Estimates for ideal, clean interfaces

Within ML-r2SCAN+rVV10, the dititanium carbide (100)/cuprous chromite (1-102) interface (remark: this method failed a lab check: work of separation) is found to have an interfacial work of separation of 2.63 J/m².
Within ML-r2SCAN+rVV10, P6/mmm ThIr5(0001) on I4/mmm TiH2(101) is found to have an interfacial work of separation of 4.43 J/m².
the YGe(010)/Ti6Ge5(011) interface was studied in ML-r2SCAN+rVV10, where its interfacial work of separation equals 2.27 J/m².
the Ba2Nb5O9(001)/thulium oxyiodide (001) interface was studied in ML-r2SCAN+rVV10 (remark: this method failed a lab check: work of separation), where its interfacial work of separation equals 0.79 J/m².
Within ML-r2SCAN+rVV10, the Zr3AlN(001)/molybdenum mononitride (11-20) interface is found to have an interfacial work of separation of 3.76 J/m².
Ga(010) on TiSi2(010) (C49 structure) was studied in ML-r2SCAN+rVV10 (remark: this method has passed no lab check, and failed one on pairs that react), where its interfacial work of separation equals 2.16 J/m².
Pm-3m YbIn(100) on P-3m1 Ta2C(0001) was studied in ML-r2SCAN+rVV10, where its interfacial work of separation equals 3.27 J/m².
the Pd7Se2(001)/potassium magnesium hydride (110) interface was studied in ML-r2SCAN+rVV10 (remark: this method failed a lab check: work of separation), where its interfacial work of separation equals 1.93 J/m².
Within ML-r2SCAN+rVV10, the magnesium aluminate (100)/cesium oxide (10-14) interface is found to have an interfacial work of separation of 1.26 J/m².
Within ML-r2SCAN+rVV10, the barium carbonate (100)/beryllium oxide (10-10) interface is found to have an interfacial work of separation of 1.08 J/m².
Within ML-r2SCAN+rVV10, the Zr5Si3(0001)/indium phosphide (111)A interface (remark: this method failed a lab check: work of separation) is found to have an interfacial work of separation of 2.83 J/m².
Within ML-r2SCAN+rVV10, the Hf3Si2(100)/Nb5Te4(110) interface is found to have an interfacial work of separation of 2.53 J/m².